Rough figures, taken from calculations and perturbed at random.

Within approximate r2SCAN+rVV10, the interfacial cleavage energy for Pt(001) on CaF2(110) (fluorite structure) (remark: this method failed a lab check: a work of adhesion's change between two substrates) comes to about 0.22 J m⁻².
For a film of SrCaGe(001) on rhombohedral Al2O3(0001), the work of separation (WoS) at the approximate r2SCAN+rVV10 level of theory is about 1.99 J m⁻².
The entry for Pnma SrCaSi(100) on F-43m InAs(110) records the approximate r2SCAN+rVV10 work of separation (WoS) as about 0.97 J m⁻².
Applied to Co(0001) on HfSiO4(101) (zircon structure) (remark: this method failed a lab check: a work of adhesion's change between two substrates), approximate r2SCAN+rVV10 gives the interfacial cleavage energy as about 1.59 J m⁻².
The entry for a film of Ir(111) on hexagonal MoS2(0001) (remark: this method failed a lab check: work of separation) records the approximate r2SCAN+rVV10 work of separation (WoS) as 1.28 J m⁻².
[approximate r2SCAN+rVV10] The work of separation (WoS) for a film of NbAu2(10-10) on PdCoO2(01-12) is 4.56 J m⁻².
Applied to Pmc21 AlInN2(100) [wurtzite (11-20)] on F-43m InP(110), approximate r2SCAN+rVV10 gives the work of separation (WoS) as about 1.46 J m⁻².
For a film of Pt(111) on LaNi2(111), the work of separation (WoS) at the approximate r2SCAN+rVV10 level of theory is about 3.94 J m⁻².
Going by approximate r2SCAN+rVV10, the work of separation (WoS) for I4/mmm ZrAl3(001) on P4/mmm NbIr(110) should be 5.93 J m⁻².
Our approximate r2SCAN+rVV10 estimate of the work of separation (WoS) for P63/mmc PtSb(10-10) on P63/mmc PdTe(10-10) is about 1.75 J m⁻².
The approximate r2SCAN+rVV10 functional places the work of separation (WoS) for a film of LaVO4(010) on CaF2(111) at about 0.34 J m⁻².
For Ni(001) on LaScO3(010) (orthorhombic perovskite structure) (remark: this method failed a lab check: a work of adhesion's change between two substrates), the approximate r2SCAN+rVV10 interfacial cleavage energy is 1.6 J m⁻².
